# A fitted model's guesses for possibly hypothetical materials

Formula	Space group	Theory	Remark	Result
Ca4Ga2Si2O11	C2, no. 5	ML-r²SCAN+rVV10	-	bulk modulus K 141 GPa
NiAl(111)/Bi2Te3(0001)	-	ML-r²SCAN+rVV10 with HSE06 band edges	this method failed a lab check	Ec − EF at the interface -0.7 eV
Co2RhS4	P4122	ML-r2SCAN	-	bulk modulus K 107 GPa
F-43m CdS(110) on Pm-3m SrTiO3(110)	-	ML-r²SCAN+rVV10 with HSE06 band edges	-	valence band step from the substrate to the film 1.1 eV